Neither calculated nor measured, every value below is a machine-learned model's estimate of what the named method would find. Some random noise has been added.

The value we adopt for the ML-estimated DFT (r2SCAN) segregation energy (negative when the best interface site is more stable than a site inside the semiconductor) of a substitutional nitrogen atom placed at the Na-on-SiGe(110) interface (remark: an idealized interface) is about -2.0 eV.
For a system consisting of a single ruthenium interstitial added to the PV cluster in diamond-cubic Ge (Fd-3m) (remark: all defects neutral), the ML-estimated hybrid DFT (HSE06) interstitial trapping energy is 3.7 eV.
Checked the ML-estimated hybrid DFT (HSE06) E_b (neutral defects, positive if bound) for Br on Sb's site next to Se on Sb's site in zinc-blende GaSb (F-43m) and got 0.0 eV.
For reference, the ML-estimated DFT (r2SCAN) interface segregation energy (referenced to the dopant inside the semiconductor, negative if the best interface site attracts it) for the iron interstitial sitting between the Sr₅Ge₃ film and the SiGe(100) surface (remark: an idealized interface) is -1.1 eV.
ML-estimated DFT (r2SCAN) puts the relaxed work of adhesion for Cr(110)/N-terminated Ti₃AlN(001) (antiperovskite structure) with 3.0 atoms of chromium per square nanometre between film and substrate (remark: not checked against measurements) at 3.8 J m-2.
The ML-estimated r2SCAN+rVV10 data give the impurity-modified work of separation for the Tl(0001)-on-MoSi₂(101) (molybdenum disilicide structure) interface carrying chlorine impurities at 1.4e15 cm⁻² (remark: this method has passed no lab check, and failed one on pairs that react) as about 1.1 J m-2.
Turning to a cobalt–tungsten defect pair (Co(i)–W(La)) in rhombohedral LaAlO3, the ML-estimated hybrid DFT (HSE06) binding energy (positive if they attract) (between neutral defects) amounts to 2.3 eV.
This section concerns Ag on Si's site next to Na on Si's site in diamond cubic Si (Fd-3m), whose Eb for neutral defects (> 0 is attractive) in ML-estimated hybrid DFT (HSE06) is 1.44 eV.
We consider YF₃(010) (β-YF3 structure) covered first with 5.4e14 nitrogen atoms per square centimetre and then with Mg(0001) (remark: not checked against measurements), for which the ML-estimated DFT (r2SCAN) impurity-modified work of separation is 0.67 J m-2.
The table lists the ML-estimated DFT (r2SCAN) dopant segregation energy (positive if the dopant prefers the semiconductor interior to every interface site) for one manganese atom in an interstitial position at the interface of Ge(100) with an overlayer of Ti₅Si₃ (remark: an idealized interface) as -3.5 eV.
The predicted interfacial segregation energy for the V₃Ge (relaxed from COD 1538974)/Si(110) heterointerface hosting the Hf_i defect (remark: an idealized interface), using ML-estimated DFT (r2SCAN), is -2.91 eV.
The ML-estimated hybrid DFT (HSE06) association energy (> 0 is attractive) for neutral defects for a pair made of substitutional Br and substitutional As in diamond-cubic germanium is 1.3 eV.
Entry for the chromium–tantalum complex (Cr(i)–Ta(i)) in monoclinic hafnium oxide (P21/c): ML-estimated hybrid DFT (HSE06) E_bind (neutral defects, energy cost of separating the pair) = about 0.6 eV.
ML-estimated DFT (r2SCAN) | one nickel atom in an interstitial position located at the Si(100)/a-CaO boundary (remark: an idealized interface; a learned potential made the glass) | bulk-to-interface segregation energy | about -0.3 eV
ML-estimated r2SCAN+rVV10 | an interface holding 11.6 chlorine atoms per square nanometre between Au(111) and MoN-terminated MoN(112̄0) (δ-MoN structure) (remark: this method has passed no lab check, and failed one on pairs that react) | relaxed separation energy per unit area | 1.4 J m-2
